Surrogate-model predictions

ML-r²SCAN+rVV10 run on film of rhombohedral RbTmO2(0001) on rhombohedral Ba2BiSbO6(0001) finished: interface separation energy = 0.7 J/m^2
ML-r²SCAN+rVV10 run on film of tetragonal Hf3Ge2(110) on hexagonal PdTe(0001) finished: interface separation energy = 3.6 J/m^2
ML-r²SCAN+rVV10 run on P63/mmc Ta4AlC3(0001) on Fm-3m Au(111) finished: interface separation energy = 3.9 J/m^2
ML-r²SCAN+rVV10 run on Au(111) on SiC(10−10) (4H structure) (remark: this method failed its lab check) finished: work of interfacial separation per unit area = 2.5 J/m^2